Surrogate-model predictions

estimated r2SCAN+rVV10 predicts that I4/mcm Hf2Ge(112) on P-3m1 Li2CeN2(0001) (remark: this method failed a lab check: work of separation) has a work of interfacial separation of 1.7 J m⁻².
estimated r2SCAN+rVV10 gives ZrSi2(021) [Cmcm] grown on NiSb(10-10) [P6_3/mmc] a work of interfacial separation of 1.7 J m⁻².
estimated r2SCAN+rVV10 predicts that ZnO(10-10) [P6_3mc] grown on Ca4As2O(001) [I4/mmm] has a work of interfacial separation of 1.3 J m⁻².
estimated r2SCAN+rVV10 predicts that P63/mmc Re(10-11) on I41/a SrMoO4(101) (remark: this method failed a lab check: work of separation) has a work of interfacial separation of 0.9 J m⁻².